Estimated by a model fitted to DFT

Q: What does estimated r²SCAN+rVV10 give for cubic TiCoSb(110)/rhombohedral MoS₂(0001)?
A: The work of separation is 0.8 J/m².

Q: What does estimated r²SCAN+rVV10 give for tetragonal TaRu(101)/orthorhombic NiGe(001)?
A: The work of separation is 3.4 J/m².